Neural-network predictions for materials that may not exist (not first-principles results):

| compound | method | remark | result |
|---|---|---|---|
| Pnma NiSi(001)/P63/mmc MoSe2(0001) | ML-r²SCAN+rVV10 | this method failed a lab check | work of separation 0.64 J/m² |
| glassy As22Y30Se48 | ML-r²SCAN+rVV10 | a learned potential made the glass | Young's modulus 42.7 GPa |